Surrogate-model predictions

* NaF(110) covered by TiAl(101): estimated r²SCAN+rVV10 (remark: this method failed a lab check: a work of adhesion's change between two substrates) interfacial work of separation 0.77 J/m^2
* Im-3m W(100) on Fm-3m HgPo(100): estimated r²SCAN+rVV10 interfacial work of separation 3.09 J/m^2
* P42/mnm TiO2(100) on P4/nmm LaSF(001): estimated r²SCAN+rVV10 interfacial work of separation 0.38 J/m^2
* tetragonal CuInS2(101) with a cubic CoAl(110) overlayer: estimated r²SCAN+rVV10 (remark: this method failed a lab check: work of separation) interfacial work of separation 1.72 J/m^2
* orthorhombic Ir3Si4(100) with a cubic SrTl(100) overlayer: estimated r²SCAN+rVV10 interfacial work of separation 1.99 J/m^2
* monoclinic HfZrO4(001) [ferroelectric hafnia (100)] with a cubic HfN(100) overlayer: estimated r²SCAN+rVV10 (remark: this method failed a lab check: work of separation) interfacial work of separation 2.13 J/m^2
* body-centered cubic Li(111) with an antiperovskite Ti3AlC(110) overlayer: estimated r²SCAN+rVV10 interfacial work of separation 2.35 J/m^2
* cubic TiPtSn(100) with a cubic TmMg(100) overlayer: estimated r²SCAN+rVV10 (remark: this method failed a lab check: work of separation) interfacial work of separation 2.96 J/m^2
* LaInO3(010) covered by Cr(110): estimated r²SCAN+rVV10 (remark: this method failed a lab check: a work of adhesion's change between two substrates) interfacial work of separation 3.03 J/m^2
* Bi2O3(010) covered by Ag(001): estimated r²SCAN+rVV10 (remark: this method failed a lab check: a work of adhesion's change between two substrates) interfacial work of separation 0.67 J/m^2
* rhombohedral GeTe(11-20) with a tetragonal CuAl2(110) overlayer: estimated r²SCAN+rVV10 (remark: this method failed a lab check: work of separation) interfacial work of separation 1.07 J/m^2
* P6/mmm YCo5(0001) on F-43m InP(111)A: estimated r²SCAN+rVV10 (remark: this method failed a lab check: work of separation) interfacial work of separation 2.82 J/m^2
* NaCl-type TbN(100) with a monoclinic TaAs2(20-1) overlayer: estimated r²SCAN+rVV10 (remark: this method failed a lab check: work of separation) interfacial work of separation 1.25 J/m^2
* orthorhombic ScAlO3(100) with a hexagonal YGa2(10-11) overlayer: estimated r²SCAN+rVV10 (remark: this method failed a lab check: work of separation) interfacial work of separation 1.35 J/m^2
* trigonal Ta2C(10-10) with a cubic V3Sb(100) overlayer: estimated r²SCAN+rVV10 interfacial work of separation 5.49 J/m^2
* cubic TmAu(110) with a hexagonal Ru(0001) overlayer: estimated r²SCAN+rVV10 interfacial work of separation 3.66 J/m^2
* trigonal BaMg2Sb2(10-11) with a MAX-phase Zr2InN(0001) overlayer: estimated r²SCAN+rVV10 (remark: this method failed a lab check: work of separation) interfacial work of separation 1.53 J/m^2
* hexagonal TaSi2(10-11) with a cubic ZrMo2(111) overlayer: estimated r²SCAN+rVV10 interfacial work of separation 4.84 J/m^2
* P4/mmm BaNb4O6(001) on Fm-3m Rh(100): estimated r²SCAN+rVV10 interfacial work of separation 2.18 J/m^2
* cubic GaN(110) with a β-Mg2Si(111) overlayer: estimated r²SCAN+rVV10 interfacial work of separation 1.27 J/m^2
* face-centered cubic Pd(100) with a NaCl-type ThP(100) overlayer: estimated r²SCAN+rVV10 interfacial work of separation 3.66 J/m^2
* Pm-3n Nb3Pt(111) on Fm-3m BaF2(111): estimated r²SCAN+rVV10 (remark: this method failed a lab check: work of separation) interfacial work of separation 1.47 J/m^2
* Pnma IrSi(011) on P63/mmc Tc(10-10): estimated r²SCAN+rVV10 interfacial work of separation 4.04 J/m^2
* Fm-3m PtIn2(111) on R-3m SnSb2Te4(0001): estimated r²SCAN+rVV10 (remark: this method failed a lab check: work of separation) interfacial work of separation 0.63 J/m^2
* cubic Ni3Ge(110) with a Mn5Si3-type Y5Si3(10-10) overlayer: estimated r²SCAN+rVV10 interfacial work of separation 4.25 J/m^2
* cubic TiW(100) [bcc (100)] with a hexagonal YB2(10-11) overlayer: estimated r²SCAN+rVV10 interfacial work of separation 3.35 J/m^2
* Pm-3m ScAl3(111) on Pm-3m BaMoO3(110): estimated r²SCAN+rVV10 interfacial work of separation 1.79 J/m^2
* Ba(110) on LiYF4(112) (scheelite structure): estimated r²SCAN+rVV10 (remark: this method failed a lab check: a work of adhesion's change between two substrates) interfacial work of separation 0.48 J/m^2
* cubic SrMg(110) with a tetragonal CrO2(110) overlayer: estimated r²SCAN+rVV10 interfacial work of separation 3.05 J/m^2
* P63/mmc Zn(0001) on Fm-3m CsH(100): estimated r²SCAN+rVV10 (remark: this method failed a lab check: work of separation) interfacial work of separation 0.64 J/m^2
* tetragonal Ga2AsP(001) [zincblende (100)] with a tetragonal Si3Ge(110) [diamond structure (100)] overlayer: estimated r²SCAN+rVV10 interfacial work of separation 2.47 J/m^2
* trigonal TiTe2(0001) with a cubic TiIr3(100) overlayer: estimated r²SCAN+rVV10 interfacial work of separation 2.03 J/m^2